# Neural-network predictions

BaCO3 (Pnma, no. 62), point defect N_{O}
functional: ML-DD-RSH-CAM
remark: further charges may be stable
transition level above valence band (0/-1): 5.22 eV

Ba2CdGeSe5 (Cmc21, no. 36)
functional: ML-r²SCAN+rVV10
shear modulus: 17.0 GPa

FeIr4 (I4/m), (101) surface
functional: ML-r2SCAN meta-GGA
work function: 4.69 eV

As2Mg7MnO14 (P3, no. 143)
functional: ML-r²SCAN+U
hole mass: 24.3 m_e